ML estimates for possibly hypothetical materials (not calculations)

Q: What does ML-r²SCAN give for CsBa3TaO6 (Pmm2, no. 25)?
A: The formation energy is -2.90 eV per atom.

Q: What does ML-r²SCAN give for Cs16BaSr3U12O48 (Im-3m, no. 229)?
A: The electron band mass is 23.9 mₑ.

Task: estimate the ML-r²SCAN result for the HfO2–crystalline Ti3Re interface, interfacial oxygen 4.5 nm⁻² (remark: a learned potential made the glass; this method failed a lab check).
Answer: Φm,eff 3.69 eV

Q: What does ML-r2SCAN+rVV10 give for Ti4Ag12Te15Se6 (C2/m, no. 12)?
A: The elastic shear modulus is 9.5 GPa.

Q: What does ML-r2SCAN+rVV10 give for amorphous Zr70Ga22Zn8 oxide (remark: a learned potential made the glass)?
A: The density ρ is 5.44 g cm⁻³.

Q: What does ML-r2SCAN+rVV10 give for amorphous Si61Y31B8 oxynitride with 45% N (remark: a learned potential made the glass)?
A: The density ρ is 3.60 g cm⁻³.

Task: estimate the ML-r²SCAN result for Pb4Nb3Se6 (C2, no. 5).
Answer: formation energy -0.72 eV per atom

Task: estimate the ML-HSE06 result for the (010) Sr2SnS5 surface (P21212, no. 18) (from the bulk band edges).
Answer: ionization potential 6.13 eV

Q: What does ML-r²SCAN give for SmNi4Sb2 (I4/mcm, no. 140)?
A: The elastic shear modulus is 43.5 GPa.

Q: What does ML-r2SCAN+rVV10 with HSE06 band edges give for a substitutional Mg impurity at the Li site in K2LiAsS4 (Pnn2, no. 34) (at the defect's most favorable μ limit) (remark: further charges may be stable)?
A: The formation energy (EF = Eg/2) is 0.71 eV.

Task: estimate the ML-r²SCAN result for Po2Se (P4/nmm).
Answer: predicted band gap Eg 0.00 eV

Q: What does an ML model of the study of adsorption in HSE06 (starting from r2SCAN's structures) give for the (10-12) YInGe surface (P63mc, no. 186)?
A: The ΔE_S* (HSE06) is -2.02 eV.

Task: estimate the ML-r2SCAN+rVV10 result for Ga4Sn2Te5Se5 (P43).
Answer: predicted band gap Eg 1.02 eV

Q: What does ML-r2SCAN+rVV10 with HSE06 band edges give for Mo(110) on Sr-ended SrHfO3(010) (orthorhombic perovskite structure)?
A: The Schottky barrier Φn is 1.75 eV.

Task: estimate the ML-r²SCAN result for the ZrO2–crystalline Nb3Al interface (remark: a learned potential made the glass).
Answer: work of separation with slabs frozen at the interface geometry 3.10 J/m²

Task: estimate the ML-HSE06 result for Si0.9La0.1OxNy glass (N/(N+O) = 0.17) (remark: a learned potential made the glass).
Answer: predicted E_gap (incl. tail states) 4.75 eV

Task: estimate the ML-r2SCAN+U result for BiCoMn2O6 (Pc, no. 7).
Answer: predicted band gap Eg 0.53 eV

Task: estimate the ML-r2SCAN+rVV10 result for Cu(001) on MgO(110) (rock salt structure) (remark: this method failed a lab check).
Answer: work of separation 1.79 J/m²

Q: What does ML-r²SCAN give for crystalline RuW on amorphous SiO2 (remark: a learned potential made the glass)?
A: The work of separation with slabs frozen at the interface geometry is 1.52 J/m².

Q: What does ML-r2SCAN+rVV10 with HSE06 band edges give for Ga(010) deposited on LiGaO2(100) (β-NaFeO2 type)?
A: The Schottky barrier Φn is 1.47 eV.

Q: What does ML-r²SCAN give for Rb2PtO2 (Immm, no. 71) (remark: without LO-TO splitting)?
A: The maximum zone-center phonon frequency (no LO-TO splitting) is 561 cm⁻¹.

Q: What does ML-r²SCAN give for TbCoC2 (Amm2, no. 38)?
A: The electrical resistivity at 300 K is 58 μΩ-cm.

Q: What does ML-r²SCAN give for crystalline WAlC2 on amorphous SiO2 (remark: a learned potential made the glass)?
A: The work of separation with slabs frozen at the interface geometry is 0.99 J/m².

Task: estimate the ML-r²SCAN result for SiSbAu3S6 (F-43m).
Answer: effective mass of holes 1.26 mₑ

Task: estimate the ML-HSE06 + spin-orbit coupling result for an AlP/In0.25Al0.5625Ga0.1875As heterostructure (substrate: Cd0.625Mg0.375S(110)) (remark: this method failed a lab check).
Answer: valence band offset ΔEv (positive if lower in In0.25Al0.5625Ga0.1875As) -0.54 eV

Task: estimate the ML-r²SCAN result for Zr3ScNi4Ge2Ir6 (Fm-3m, no. 225).
Answer: plasma frequency ωp 2.43 eV

Q: What does ML-r²SCAN give for SrPtS2 (C2/m) (remark: without LO-TO splitting)?
A: The maximum zone-center phonon frequency (no LO-TO splitting) is 357 cm⁻¹.

Q: What does ML-r2SCAN+rVV10 give for Li2Cd3Si2 (R3m, no. 160)?
A: The bulk modulus B is 58 GPa.

Task: estimate the ML model of a dielectric-dependent hybrid + spin-orbit coupling result for a NaNbO3/Sr0.5Ba0.5TiO3 heterostructure (substrate: GdScO3(001)) (remark: this method failed a lab check).
Answer: valence band offset ΔEv (positive if lower in Ba0.5Sr0.5TiO3) -0.24 eV

Task: estimate the ML-r²SCAN result for a ZrGe2/F-terminated diamond(110) stack.
Answer: specific interface energy γi -3.86 J/m²

Task: estimate the ML-HSE06 + spin-orbit coupling result for an Al0.9375In0.0625N/Ga0.3125Al0.6875N heterostructure (substrate: GaN(0001)) (remark: this method failed a lab check).
Answer: valence band offset ΔEv (positive if lower in Al0.6875Ga0.3125N) -0.15 eV

Task: estimate the ML-r²SCAN result for the (111) Ca3Mg7Zn3Bi3Rh7 surface (F-43m, no. 216).
Answer: E_ads(C) from r2SCAN 2.69 eV